ML estimates for known or invented materials:

monoclinic C10H16Cl6 (space group C2/c, #15) by ML-r2SCAN and r2SCAN+rVV10 -> εs 3.7
SrPb3Mn2O8 (space group P4mm) by ML-r2SCAN+U and HSE06 -> εs 27